Machine-learning estimates for known or invented materials (not calculations).

When gallium-silicon-arsenic-selenium glass (14 at.% Ga, 13 at.% Si, 6 at.% As and 67 at.% Se) is calculated with ML-r2SCAN+D3 (remark: a learned potential made the glass), the formation energy per atom (ΔEf) is -0.35 eV/atom.
We ran ML-r2SCAN+D3 on germanium-silicon-arsenic-selenium-sulfur glass (20 at.% Ge, 11 at.% Si, 12 at.% As, 8 at.% Se and 49 at.% S) (remark: a learned potential made the glass) and found that its formation energy per atom (ΔEf) is -0.30 eV/atom.
When amorphous Pa83Al17 oxynitride with 5% N is calculated with ML-r2SCAN meta-GGA (remark: a learned potential made the glass), the formation energy per atom (ΔEf) is -2.88 eV/atom.
When Al23.6Mg12.4Ti5.4O58.6 glass is calculated with ML-r2SCAN meta-GGA (remark: a learned potential made the glass), the formation energy per atom (ΔEf) is -3.06 eV/atom.